A fitted model's guesses for possibly hypothetical materials (not calculations).

| Compound | Functional | Remark | Young's modulus [GPa] |
|---|---|---|---|
| Zr0.63Y0.2Hf0.17O0.091N1.206 glass | ML-r²SCAN+rVV10 | a learned potential made the glass | 146 |
| amorphous Al39Ge34Zn16Si11 oxide | ML-r²SCAN+rVV10 | a learned potential made the glass | 95 |
| amorphous In74Sn14Zn12 oxide | ML-r²SCAN+rVV10 | a learned potential made the glass | 110 |
| 64GeO2-14TiO2-15ZrO2-7SiO2 glass (mol%) | ML-r²SCAN+rVV10 | a learned potential made the glass | 59 |
| Si11C61H28 glass (mass density 2.128 g cm⁻³) | ML-r²SCAN+rVV10 | a learned potential made the glass | 155 |
| 72.6HfO2-27.4Ga2O3 glass (mol%) | ML-r²SCAN+rVV10 | a learned potential made the glass | 133 |
| Si0.64Ta0.36O1.585N0.396 glass | ML-r²SCAN+rVV10 | a learned potential made the glass | 93 |
| 48.3ZrO2-27HfO2-12.4Ta2O5-12.4TiO2 glass (mol%) | ML-r²SCAN+rVV10 | a learned potential made the glass | 128 |
| 73In2O3-27Ta2O5 glass (mol%) | ML-r²SCAN+rVV10 | a learned potential made the glass | 104 |
| 88.2SiO2-9.2ZrO2-2.6Nb2O5 glass (mol%) | ML-r²SCAN+rVV10 | a learned potential made the glass | 64 |
| La0.46Si0.45B0.09O0.954N0.514 glass | ML-r²SCAN+rVV10 | a learned potential made the glass | 87 |
| amorphous B52N32Mg16 at 2.115 g/cm³ | ML-r²SCAN+rVV10 | a learned potential made the glass | 162 |
| Si0.93Zr0.07O0.412N1.059 glass | ML-r²SCAN+rVV10 | a learned potential made the glass | 201 |
| 27.4Al2O3-40.8SiO2-17.8SrO-14ZrO2 glass (mol%) | ML-r²SCAN+rVV10 | a learned potential made the glass | 90 |
| amorphous Ta57B25Cu11Ge7 oxide | ML-r²SCAN+rVV10 | a learned potential made the glass | 77 |
| Sb35Ge36S12Te17 glass | ML-r²SCAN+rVV10 | a learned potential made the glass | 35.3 |
| Hf0.95La0.05O1.293N0.454 glass | ML-r²SCAN+rVV10 | a learned potential made the glass | 155 |
| 82.1SiO2-12.6WO3-5.3B2O3 glass (mol%) | ML-r²SCAN+rVV10 | a learned potential made the glass | 54 |
| amorphous Ni55Zr24Fe21 | ML-r²SCAN | a learned potential made the glass; the modulus is about 15% above a fully relaxed glass's | 114 |
| La0.48Si0.39Al0.13O0.901N0.529 glass | ML-r²SCAN+rVV10 | a learned potential made the glass | 97 |
| amorphous Si82H14N4 at 2.195 g/cm³ | ML-r²SCAN+rVV10 | a learned potential made the glass | 98 |
| glassy In14Hf86 | ML-r²SCAN+rVV10 | a learned potential made the glass | 91 |
| 88In2O3-12Bi2O3 glass (mol%) | ML-r²SCAN+rVV10 | a learned potential made the glass | 96 |
| glassy Fe76B19C5 | ML-r²SCAN | a learned potential made the glass; the modulus is about 15% above a fully relaxed glass's | 181 |
| 56.2HfO2-25.5Ta2O5-13.1SiO2-5.2La2O3 glass (mol%) | ML-r²SCAN+rVV10 | a learned potential made the glass | 107 |
| 29Al2O3-46.5SnO2-12.9SiO2-11.6HfO2 glass (mol%) | ML-r²SCAN+rVV10 | a learned potential made the glass | 139 |
| glassy Nb76B13Si4In7 | ML-r²SCAN | a learned potential made the glass; the modulus is about 15% above a fully relaxed glass's | 134 |
| 72.5SiO2-12.4CaO-11.4TiO2-3.6Li2O glass (mol%) | ML-r²SCAN+rVV10 | a learned potential made the glass | 65 |
| Si0.6Ca0.3Y0.1O0.708N0.628 glass | ML-r²SCAN+rVV10 | a learned potential made the glass | 116 |
| 61.3B2O3-29TeO2-9.7BaO glass (mol%) | ML-r²SCAN+rVV10 | a learned potential made the glass | 38.2 |
| glassy Al62B38 | ML-r²SCAN | a learned potential made the glass; the modulus is about 15% above a fully relaxed glass's | 128 |
| amorphous Sn61Zn26In13 oxide | ML-r²SCAN+rVV10 | a learned potential made the glass | 120 |